Approximate values: calculated results with some random noise added.

The entry for vacancy-mediated La diffusion on the Hf sublattice in monoclinic hafnium oxide (-5 charge state) records the approximate DFT-r2SCAN highest transition state energy for dopant hopping as 2.71 eV.
As for S migration by the vacancy mechanism in SnO2 (P42/mnm, rutile, on O's site, paired with a vacancy of O, charge +2), the highest transition state energy for dopant hopping with approximate DFT-HSE06 comes out at 1.79 eV.
Q: What is the approximate DFT-r2SCAN highest transition state energy for dopant hopping for vacancy-mediated Ca diffusion on the Sc sublattice in bixbyite scandium oxide (-4 charge state) (remark: The guest and the vacancy have formal charges of one sign, so they may repel, and be kept together only by the definition)? A: about 1.77 eV.
At the approximate DFT-HSE06 level, the highest transition state energy for dopant hopping for vacancy-mediated O diffusion on the Si sublattice in 3C-silicon carbide (neutral, unpaired electrons: 2) (remark: The search reached its limit of time before it had tried every likely hop, so a lower path is likelier than usual; In r2SCAN the search met a form with two or more host atoms on other elements' sites, 4.7 eV under the path's top; The r2SCAN search in 128 sites also met a path whose top is at only about 6.1 eV; If the spin changes on the way, to 0 unpaired electrons, the barrier in r2SCAN could be as low as 4.90 eV, or lower if opposite spins part; If the spin changes on the way, to 0 unpaired electrons, the barrier in HSE06 could be as low as 5.23 eV, or lower if opposite spins part; In r2SCAN, in the smaller cell, this record's own spin lies at only 5.03 eV at the highest saddle of the path with 0 unpaired electrons) is 7.06 eV.
The approximate DFT-r2SCAN functional places the highest transition state energy for dopant hopping for Sn migration by the vacancy mechanism in InP (F-43m, zinc-blende, on In's site, paired with a vacancy of In, charge -2) at 2.07 eV.
Using approximate DFT-r2SCAN, we find that the highest transition state energy for dopant hopping for vacancy-mediated Pt diffusion on the Zr sublattice in rock-salt zirconium nitride is 2.86 eV.
[approximate DFT-r2SCAN] The highest transition state energy for dopant hopping for vacancy-mediated N diffusion on the O sublattice in α-quartz germanium dioxide (-1 charge state) (remark: At the highest saddle the closed shell isn't the lowest electronic state) is 2.8 eV.
Question: For vacancy-mediated S diffusion on the O sublattice in magnesium oxide (neutral), what is the highest transition state energy for dopant hopping in approximate DFT-HSE06? Answer: about 5.1 eV.
For the highest transition state energy for dopant hopping for vacancy-mediated Be diffusion on the Al sublattice in aluminum arsenide (-4 charge state) (remark: The guest and the vacancy have formal charges of one sign, so they may repel, and be kept together only by the definition), the approximate DFT-r2SCAN value is 1.60 eV.
The highest transition state energy for dopant hopping that approximate DFT-r2SCAN assigns to vacancy-mediated Cl diffusion on the S sublattice in zinc-blende ZnS (+3 charge state) (remark: The guest and the vacancy have formal charges of one sign, so they may repel, and be kept together only by the definition) is 1.17 eV.
This section concerns vacancy-mediated Mg diffusion on the Sc sublattice in bixbyite scandium oxide (-4 charge state) (remark: The guest and the vacancy have formal charges of one sign, so they may repel, and be kept together only by the definition), whose highest transition state energy for dopant hopping in approximate DFT-HSE06 is about 1.90 eV.
Estimated highest transition state energy for dopant hopping for vacancy-mediated Ti diffusion on the Zr sublattice in monoclinic zirconia (-4 charge state) (approximate DFT-HSE06): 2.57 eV.
The approximate DFT-r2SCAN data give the highest transition state energy for dopant hopping for vacancy-mediated Ag diffusion on the Co sublattice in hcp cobalt as about 0.80 eV.
Checked the approximate DFT-HSE06 highest transition state energy for dopant hopping for vacancy-mediated C diffusion on the O sublattice in monoclinic zirconia (neutral) and got 2.05 eV.
The approximate DFT-HSE06 prediction for the highest transition state energy for dopant hopping of In migration by the vacancy mechanism in GaP (F-43m, zinc-blende, on Ga's site, paired with a vacancy of Ga, charge -3) (remark: The r2SCAN search in 216 sites also met a path whose top is at only about 2.1 eV) is about 2.13 eV.
The entry for vacancy-mediated Sn diffusion on the Ir sublattice in iridium records the approximate DFT-r2SCAN highest transition state energy for dopant hopping as about 1.3 eV.
